Estimates, from a fitted model

Columns: ML-estimated room-temperature thermal conductivity [W/mK]; ML-estimated temperature of fusion [kelvin]; ML-estimated formation energy [eV per atom]; ML-estimated bulk modulus [GPa]
BaAg₂SnSe₃.₆S₀.₄ 0.38 1116 -0.83 34
Mg2AlAgS4 [I-42m] 1.5 1467 -1.31 65
RbLi₅Te₃ [P4₂/mnm, No. 136] 1.9 1184 -1.19 22
Y₀.₉₁Yb₀.₀₉PO₄ 8 1931 -3.41 150
Ag₄GdS₅Tl₃ 0.33 1071 -0.59 44
ZnSm₂S₄ 1.9 1657 -1.94 66
Ca₄CeB₃O₁₀ 2.6 1774 -3.30 110
K₃AuS₂ 1.3 993 -1.11 20
CrSe₅ClO₇ 2.3 836 -0.96 30
Pb₀.₉Sn₀.₁SiN₂ 4.3 1531 -0.58 120
Cd1.2Mn0.8AlTiSi2O9F 2.1 1490 -2.89 140
Zn₁.₀₀₈Mg₀.₄₉₂Ca₀.₄₉₂Ni₀.₀₀₅Mn₀.₀₀₃C₂O₆ 3.2 1203 -2.05 110
Fe₅In₃Na₉S₂₄V₃ 1.2 1008 -0.94 31
Hf₅.₉₅Al₀.₇₆₅Sb₀.₀₈₅Te₂.₂ 4.5 2013 -0.62 110
Ga₂SiO₅ 6.5 1792 -2.61 150
RbCd₄P₃ 1.9 1078 -0.30 40
Ba5Al2Sb6 0.9 1395 -1.00 33
Y₆AsS₅ 24 2372 -2.19 90
Mo₁.₅₃Pt₀.₄₇ 17 2179 -0.12 290
Mg₂.₁Cd₀.₉Al₂Ge₃O₁₂ 3.2 1679 -2.58 150
K₂ZrSeO₆ 4.4 1538 -2.18 120
Ti₂.₉₇Hf₀.₀₃Sb₄ 4.1 1411 -0.58 90
Nd₆TeO₁₂ 2.1 2379 -3.33 150
Na₄Ru₂Cl₁₀O 0.9 600 -1.40 20